Surrogate-model predictions

* cubic SrMg (110) on a bcc Ta (110) substrate: ML-estimated r2SCAN+rVV10 separation work 2.2 J/m^2
* hexagonal Be (0001) on a tetragonal LaCuOS (101) substrate: ML-estimated r2SCAN+rVV10 (remark: this method failed a lab check: work of separation) separation work 1.4 J/m^2